Compound  Space group  Method  Remark  Predicted band gap [eV]
CsTlGeOSe$_2$  C2/m, monoclinic  ML-DD-r2SCANH  -  3.45
Al2Ge2O7  C2/m  ML-DFT-HSE06  -  5.76
BiB$_4$S$_6$(SH)$_3$  P-1, triclinic  ML-DFT-HSE06  -  2.93
BaCa$_3$Zr$_4$Al$_3$Zn  P1, triclinic  ML-G0W0 with spin-orbit coupling  -  0.50
ZnSO$_4$·H$_2$O  C2/c, monoclinic  ML-DFT-HSE06  -  6.67
Cs5BrCl4  I4/m  ML-DFT-HSE06  -  5.97
copper beryllium oxide (CuBe$_5$O$_6$)  P4$_2$/mmc, tetragonal  ML-DD-r2SCANH  -  4.55
Co-Ir compound CoIr$_3$  Pmmn, orthorhombic  ML-DFT-HSE06  -  0.00
Rb$_4$MgTi$_2$Ag$_{10}$Te$_8$S$_4$  C222, orthorhombic  ML-DFT-HSE06  -  1.48
FrNdPo$_2$  P6$_3$/mmc, hexagonal  ML-DFT-HSE06  4f levels left out  1.61
BaTl3Sb3P3O15  P-1  ML-DFT-HSE06  -  2.94
K$_4$Ru$_2$OF$_{10}$  I4/mmm, tetragonal  ML-DFT-HSE06  -  2.16
LiCaMgCu$_2$F$_9$  Cc, monoclinic  ML-DFT-HSE06  -  5.03
Hf$_2$PNSe  R-3m, rhombohedral  ML-DFT-HSE06  -  0.30
TiNbO$_3$(SbO$_4$)  P2$_1$, monoclinic  ML-DFT-HSE06  -  3.63
N$_5$H$_2$Br$_2$S$_3$  P2$_1$/c, monoclinic  ML-DFT-HSE06  -  2.21